Machine-learning estimates for possibly hypothetical materials (not first-principles results).

orthorhombic Pt2Ge3(100) on cubic RuAl(110), coincidence cell 3 by ML-r²SCAN+rVV10 (remark: this method failed a lab check) -> work of separation W_sep 3.4 J/m2
TiN(001)/KCl(110) interface by ML-r²SCAN+rVV10 with HSE06 band edges -> electron Schottky barrier 1.6 eV
C20H25NO5 (P1) by ML-HSE06 -> electronic part of the relative permittivity (ε_el) 2.6
Sc4CuGa3 (R-3m, No. 166) by ML-r2SCAN -> Drude plasma frequency 3.1 eV
KSnSb (R3m, No. 160), temperature: 300 by ML-r2SCAN -> mean κ_lat at 300 K with no phonon–isotope scattering (r2SCAN phonon BTE) 2.5 W/mK
Sr2ZnUO6 (Fm-3m, No. 225), Zn interstitial migration, ion charge: 2, path: the easiest by ML-HSE06 on a learned potential's paths -> activation energy for migration 0.4 eV
K3Ba3Y2ScB6O18 (Pm, No. 6) by ML-r2SCAN -> ΔE_f -3.1 eV/atom
Mg4NbV2PdW5 (I4/mmm, No. 139) by ML-r2SCAN -> ΔE_f 0.0 eV/atom
In0.625Ga0.375As0.6875P0.3125–In0.6875Al0.3125As0.3125P0.6875 heterointerface, (001) orientation, at the in-plane lattice constant of InP by ML-HSE06 with spin–orbit coupling (remark: this method failed a lab check) -> valence band lineup (first layer measured from the second layer) 0.3 eV
CaLuHf2Fe9N7 (P2/m, No. 10) by ML-r2SCAN -> bulk modulus B 166 GPa
Ta9S (Amm2, No. 38) by ML-r2SCAN -> shear modulus G 68 GPa
Ni3Mg/a-ZrO2 by ML-r2SCAN (remark: a learned potential made the glass; this method failed a lab check) -> WF_eff 3.9 eV
V3MnFe2 (Cmmm) by ML-r²SCAN, from the Fermi surface -> mean plasma energy ħω_p 4.3 eV
amorphous Si23Se77 by an ML model of a learned potential -> density 3.4 g cm⁻³
BaTi2O6 (Pm, No. 6) by ML-r2SCAN -> hole effective mass 3 m₀
SrNi5(331) surface (F-43m, No. 216) by ML-r2SCAN -> surface energy 1.3 J/m2